{"formula": "Fm-3m Ag(111) on a P2_1/c Ba3As14(010) substrate", "xc": "ML-r²SCAN+rVV10", "remark": "this method failed a lab check", "separation work [J/m2]": 0.8}
{"formula": "Pt4Cu3(01-18) surface", "sg": "R-3m", "xc": "ML-r²SCAN+rVV10", "work function Φ [eV]": 5.4}
{"formula": "Nb dissolved in Pt at 850 K", "xc": "ML-r²SCAN", "free energy of grain boundary segregation [eV]": 0.0}
{"formula": "P6/mmm AlB2(10-12) on I4/mmm NbGa3(001)", "xc": "ML-r²SCAN+rVV10", "remark": "this method failed a lab check", "separation work [J/m2]": 2.8}
{"formula": "C4H6MnN6", "sg": "P21/c", "xc": "ML-r²SCAN+U+rVV10 and HSE06", "low-frequency dielectric constant": 4.6}
{"formula": "BiAgP2Se6", "sg": "R-3", "case": "(0001) surface", "xc": "an ML model of the study of adsorption in HSE06 (starting from r²SCAN+rVV10's structures)", "ΔE_H* (HSE06) [eV]": 1.3}
{"formula": "BL CuF(OH)", "xc": "ML-r²SCAN+rVV10", "remark": "this method failed a lab check", "interfacial work of separation [J/m2]": 0.86}
{"formula": "Hf4BO3", "sg": "Pm-3m", "xc": "ML-GGA-PBEsol", "room-temperature resistivity [μΩ-cm]": 26}
{"formula": "Sr5LiZn14TcO22", "sg": "R-3c", "xc": "ML-r²SCANh", "predicted energy band gap [eV]": 1.5}
{"formula": "amorphous Si86Y8Ti3La3 oxide", "xc": "an ML model of a learned potential", "density ρ [g/cc]": 2.5}
{"formula": "amorphous Si76Ta24 oxide", "xc": "an ML model of a learned potential", "density ρ [g/cc]": 3.4}
{"formula": "LaRuO4F", "sg": "C2/m", "xc": "ML-r²SCAN", "electron band mass [m_0]": 6}
{"formula": "Cs6CaCe6Zn2S18", "sg": "C2/m", "xc": "ML-DD-r²SCANH with spin-orbit coupling", "predicted energy band gap [eV]": 2.5}
{"formula": "non-crystalline Y0.52Si0.4Hf0.08O1.74", "xc": "an ML model of a learned potential", "density ρ [g/cc]": 4.3}
{"formula": "SrScAu2", "sg": "P4/mmm", "xc": "ML-r²SCAN", "plasma frequency [eV]": 5.0}
{"formula": "In0.25Ga0.75P–In0.1875Al0.3125Ga0.5As heterointerface grown on GaAs(001)", "xc": "ML-HSE06 with spin–orbit coupling", "remark": "this method failed a lab check", "conduction band discontinuity ΔE_c (positive if higher in In0.1875Al0.3125Ga0.5As) [eV]": -0.1}
{"formula": "Bi16Ni7MnO48", "sg": "C2/m", "xc": "ML-r²SCAN+U", "heat of formation [eV atom⁻¹]": -1.1}
{"formula": "Td-WTe2–1L Sb2Te3 interface", "xc": "ML-r²SCAN+rVV10 with HSE06 band edges", "remark": "this method failed a lab check", "n-type Schottky barrier [eV]": 0.3}
{"formula": "amorphous In38Te34Zr16Al12 oxide", "xc": "ML-r²SCAN", "remark": "a learned potential made the glass", "static dielectric constant": 16}
{"formula": "P4H9C2N3O3", "sg": "R3m", "xc": "ML-r²SCAN+rVV10", "predicted energy band gap [eV]": 4.7}
{"formula": "GdTa7O19", "sg": "P-6c2", "xc": "ML-r²SCAN", "κ_L (avg., isotopically pure, 300 K, r2SCAN-BTE) [W/(m·K)]": 2.2}
{"formula": "Hf3Sc2VSnO13", "sg": "P-4", "xc": "ML-r²SCAN+U and HSE06", "low-frequency dielectric constant": 32}
{"formula": "Ag2MgSiTeS3", "sg": "Cm", "xc": "ML-HSE", "predicted energy band gap [eV]": 1.9}
{"formula": "B15H13KN2OS2", "sg": "P-1", "xc": "ML-r²SCAN+rVV10", "shear modulus [GPa]": 6}